Neural-network predictions (not calculations).

Within ML-r²SCAN+rVV10 with HSE06 band edges, the Ag(001)–YAlO₃(001) interface is found to have an electron injection barrier of 3.55 eV.

Within ML-r²SCAN+rVV10 with HSE06 band edges, the TiAl(101)–LiTaO₃(101̄0) interface is found to have an electron injection barrier of 0.77 eV.

the Ni(111)–diamond-structured C(001) interface was studied in ML-r²SCAN+rVV10 with HSE06 band edges, where its electron injection barrier equals 4.44 eV.

Within ML-r²SCAN+rVV10 with HSE06 band edges, Ru(0001) on LaOBr(001) (matlockite structure) is found to have an electron injection barrier of 1.48 eV.